Machine-learning estimates, not calculations

Task: estimate the ML-predicted r²SCAN+rVV10 result for a NbC (100) (Fm-3m)/SrHCl (001) (P4/nmm) junction (remark: this method failed a lab check: work of separation).
Answer: interface separation energy 0.34 J m-2

Task: estimate the ML-predicted r²SCAN+rVV10 result for R-3m SrNiF6(11-20) on P63/mmc SrCuAs(10-12).
Answer: interface separation energy 2.75 J m-2

Q: What does ML-predicted r²SCAN+rVV10 give for a Cs2S3 (110) (Cmc2_1)/Cu2MgSiSe4 (010) (Pmn2_1) junction?
A: The interface separation energy is 0.39 J m-2.

Q: What does ML-predicted r²SCAN+rVV10 give for an Al (111) (Fm-3m)/NbTe4 (110) (P4/mcc) junction?
A: The interface separation energy is 0.81 J m-2.

Q: What does ML-predicted r²SCAN+rVV10 give for a Ni3C (10-14) (R-3c)/Ir3Si (101) (I4/mcm) junction?
A: The interface separation energy is 4.27 J m-2.

Q: What does ML-predicted r²SCAN+rVV10 give for a WSi2 (001) (I4/mmm)/Mo2N (001) (I4_1/amd) junction?
A: The interface separation energy is 3.43 J m-2.

Q: What does ML-predicted r²SCAN+rVV10 give for Pbam PbZrO3(001) on P4/nmm NdOBr(001)?
A: The interface separation energy is 0.48 J m-2.

Task: estimate the ML-predicted r²SCAN+rVV10 result for I41/amd YSi2(101) on P-3m1 BaMg2Bi2(10-11) (remark: this method failed a lab check: work of separation).
Answer: interface separation energy 0.95 J m-2

Task: estimate the ML-predicted r²SCAN+rVV10 result for Pm-3m CsHgF3(100) on Cmcm CsCuO(100).
Answer: interface separation energy 1.06 J m-2

Task: estimate the ML-predicted r²SCAN+rVV10 result for I4/mmm Ba4As2O(110) on P-3m1 SrMg2Bi2(10-11).
Answer: interface separation energy 0.82 J m-2

Q: What does ML-predicted r²SCAN+rVV10 give for R-3c GaF3(01-12) on I4/mmm OsAl2(001)?
A: The interface separation energy is 1.52 J m-2.

Task: estimate the ML-predicted r²SCAN+rVV10 result for a MgO (100) (Fm-3m)/Sb2Te2Se (0001) (R-3m) junction.
Answer: interface separation energy 0.29 J m-2

Task: estimate the ML-predicted r²SCAN+rVV10 result for Fd-3m SrPd2(110) on Fd-3m PrPt2(110).
Answer: interface separation energy 3.23 J m-2

Task: estimate the ML-predicted r²SCAN+rVV10 result for Fm-3m TaC(100) on P4/mmm FePt(001).
Answer: interface separation energy 3.48 J m-2

Task: estimate the ML-predicted r²SCAN+rVV10 result for a Ru (10-11) (P6_3/mmc)/MgCu2 (111) (Fd-3m) junction.
Answer: interface separation energy 4.11 J m-2

Task: estimate the ML-predicted r²SCAN+rVV10 result for a Nb4AlC3 (0001) (P6_3/mmc)/TiS2 (0001) (P-3m1) junction (remark: this method failed a lab check: work of separation).
Answer: interface separation energy 2.78 J m-2

Task: estimate the ML-predicted r²SCAN+rVV10 result for an Al2O3 (0001) (R-3c)/TlAgTe (100) (Pnma) junction.
Answer: interface separation energy 1.06 J m-2

Q: What does ML-predicted r²SCAN+rVV10 give for a RuAl (100) (Pm-3m)/MgRh2O4 (110) (Fd-3m) junction (remark: this method failed a lab check: work of separation)?
A: The interface separation energy is 4.06 J m-2.

Task: estimate the ML-predicted r²SCAN+rVV10 result for Pm-3m RuAl(110) on P63/mmc V2GaC(0001).
Answer: interface separation energy 5.31 J m-2

Task: estimate the ML-predicted r²SCAN+rVV10 result for an Ag (100) (Fm-3m)/ScSb (100) (Fm-3m) junction.
Answer: interface separation energy 1.67 J m-2

Task: estimate the ML-predicted r²SCAN+rVV10 result for P63/mmc Pt2Si3(10-10) on P43212 Cu2S(101) (remark: this method failed a lab check: work of separation).
Answer: interface separation energy 1.61 J m-2

Task: estimate the ML-predicted r²SCAN+rVV10 result for a WC (11-20) (P-6m2)/TlSbTe2 (0001) (R-3m) junction (remark: this method failed a lab check: work of separation).
Answer: interface separation energy 0.99 J m-2

Task: estimate the ML-predicted r²SCAN+rVV10 result for a Ru (10-10) (P6_3/mmc)/NbIr3 (100) (Pm-3m) junction.
Answer: interface separation energy 6.16 J m-2

Q: What does ML-predicted r²SCAN+rVV10 give for a ZrSi2 (010) (Cmcm)/ZrGe2 (010) (Cmcm) junction?
A: The interface separation energy is 4.15 J m-2.

Task: estimate the ML-predicted r²SCAN+rVV10 result for a Bi2Te2S (0001) (R-3m)/PrCuS2 (001) (P2_1/c) junction.
Answer: interface separation energy 0.27 J m-2

Task: estimate the ML-predicted r²SCAN+rVV10 result for a TaO2 (101) (P4_2/mnm)/Ba3SiO5 (110) (I4/mcm) junction (remark: this method failed a lab check: work of separation).
Answer: interface separation energy 2.44 J m-2

Q: What does ML-predicted r²SCAN+rVV10 give for a Cu (110) (Fm-3m)/CuAlSe2 (110) (I-42d) junction (remark: this method failed a lab check: work of separation)?
A: The interface separation energy is 1.31 J m-2.

Task: estimate the ML-predicted r²SCAN+rVV10 result for a Ti4O5 (101) (I4/m)/In (101) (I4/mmm) junction.
Answer: interface separation energy 2.25 J m-2

Task: estimate the ML-predicted r²SCAN+rVV10 result for an YH2 (111) (Fm-3m)/Hf3AlN (010) (Cmcm) junction.
Answer: interface separation energy 2.31 J m-2

Q: What does ML-predicted r²SCAN+rVV10 give for a HoHg (110) (Pm-3m)/Cs (100) (Im-3m) junction?
A: The interface separation energy is 0.65 J m-2.

Task: estimate the ML-predicted r²SCAN+rVV10 result for Pnma TiSi(001) on P-421c Pd4S(100).
Answer: interface separation energy 3.97 J m-2

Task: estimate the ML-predicted r²SCAN+rVV10 result for a NdZn (100) (Pm-3m)/Al (110) (Fm-3m) junction.
Answer: interface separation energy 2.54 J m-2